| crystal | symmetry | method | remark | result |
|---|---|---|---|---|
| Sr3TeO4 | Pmn21 | ML-HSE06 | - | electronic contribution to the dielectric constant 3.65 |
| O₁₅Rh₅Sr₆ | R32, no. 155 | ML-r²SCAN | - | enthalpy of formation -1.98 eV per atom |
| cubic SrHg(111)/tetragonal CuBS₂(110) | - | ML-r²SCAN+rVV10 with HSE06 band edges | this method failed a lab check | barrier height ΦBn 0.99 eV |
| Hf₅Ir₉TiW | Fmmm, no. 69 | ML-r²SCAN | - | enthalpy of formation -0.89 eV per atom |